Estimates for ideal, clean interfaces

At the estimated r²SCAN+rVV10 level, a film of calcium(100) on sodium bromide (100) (remark: this method failed a lab check: work of separation) shows a work of separation (WoS) of 0.23 J m-2. At the estimated r²SCAN+rVV10 level, P4/mmm Ba2Nb5O9(001) on Fm-3m LiF(100) (remark: this method failed a lab check: work of separation) shows a work of separation (WoS) of 1 J m-2. At the estimated r²SCAN+rVV10 level, a film of NbIr(110) on zirconium disilicide (021) shows a work of separation (WoS) of 4.23 J m-2. At the estimated r²SCAN+rVV10 level, a film of copper tungsten sulfide (001) on sodium chloride (100) shows a work of separation (WoS) of 0.23 J m-2. According to estimated r²SCAN+rVV10, a film of titanium aluminide (110) on Sr2GeSe4(010) (remark: this method failed a lab check: work of separation) has a work of separation (WoS) of 1.09 J m-2. According to estimated r²SCAN+rVV10, a film of tungsten monoboride (001) on ruthenium diarsenide (101) (remark: this method failed a lab check: work of separation) has a work of separation (WoS) of 2.97 J m-2. According to estimated r²SCAN+rVV10, a film of Rb2HgO2(101) on lithium telluride (111) has a work of separation (WoS) of 0.63 J m-2. At the estimated r²SCAN+rVV10 level, a film of PtCoO2(0001) on gallium arsenide (110) (remark: this method failed a lab check: work of separation) shows a work of separation (WoS) of 3.56 J m-2.